Q: What does ML-r2SCAN give for the B–Cr antisite pair in tetragonal B16Cr3Fe2 in P-4m2, tetragonal (charge: 0)?
A: The site-exchange energy for two neighboring atoms is 4.2 eV.

Q: What does ML-HSE06 + spin-orbit coupling give for the Ga0.9375Al0.0625Sb/MgTe0.75Se0.25 interface grown on GaSb(001) (remark: this method failed a lab check)?
A: The conduction band offset ΔEc (positive if lower in Al0.0625Ga0.9375Sb) is 0.6 eV.

Task: estimate the ML-r2SCAN+U result for hexagonal Co3Li2NbO8 in P63mc, hexagonal.
Answer: predicted energy band gap 2.1 eV

Q: What does ML-r2SCAN give for triclinic Al23B50(001) surface in P-1, triclinic?
A: The workfunction is 4.5 eV.